| crystal | method | remark | work of adhesion (Wad) [J m⁻²] |
|---|---|---|---|
| bilayer Pb5S2I6 | ML-r²SCAN+rVV10 | this method failed a lab check | 0.22 |
| bilayer LiMnP2S6 | ML-r²SCAN+rVV10 | this method failed a lab check | 0.24 |
| bilayer CaHBr | ML-r²SCAN+rVV10 | this method failed a lab check | 0.28 |
| bilayer Pt2SbTe2 | ML-r²SCAN+rVV10 | this method failed a lab check | 0.56 |
| bilayer PbSe2 | ML-r²SCAN+rVV10 | this method failed a lab check | 0.34 |
| bilayer Nb2As | ML-r²SCAN+rVV10 | this method failed a lab check | 0.46 |
| bilayer CrBr2O8 | ML-r²SCAN+rVV10 | this method failed a lab check | 0.34 |
| bilayer ScOCl | ML-r²SCAN+rVV10 | this method failed a lab check | 0.21 |
| bilayer Pt2TlS3 | ML-r²SCAN+rVV10 | this method failed a lab check | 0.49 |
| bilayer Au2S3O10 | ML-r²SCAN+rVV10 | this method failed a lab check | 0.25 |
| bilayer PbOBr2 | ML-r²SCAN+rVV10 | this method failed a lab check | 0.22 |
| bilayer Al2TaO5(OH) | ML-r²SCAN+rVV10 | this method failed a lab check | 0.59 |
| bilayer CrI2 | ML-r²SCAN+rVV10 | this method failed a lab check | 0.21 |
| bilayer Hf2PSe2 | ML-r²SCAN+rVV10 | this method failed a lab check | 0.34 |
| bilayer HgSb2S4 | ML-r²SCAN+rVV10 | this method failed a lab check | 0.43 |
| bilayer Ag2Te | ML-r²SCAN+rVV10 | this method failed a lab check | 0.37 |
| bilayer NiS | ML-r²SCAN+rVV10 | this method failed a lab check | 0.45 |
| bilayer WCu2Se4 | ML-r²SCAN+rVV10 | this method failed a lab check | 0.31 |
| bilayer MgCu2Te4 | ML-r²SCAN+rVV10 | this method failed a lab check | 0.38 |
| bilayer AuAgCl4 | ML-r²SCAN+rVV10 | this method failed a lab check | 0.23 |
| bilayer TiNbTe4 | ML-r²SCAN+rVV10 | this method failed a lab check | 0.37 |
| bilayer TaOBr2 | ML-r²SCAN+rVV10 | this method failed a lab check | 0.23 |
| bilayer Lu2CCl2 | ML-r²SCAN+rVV10 | this method failed a lab check | 0.24 |
| bilayer PbP2S4 | ML-r²SCAN+rVV10 | this method failed a lab check | 0.25 |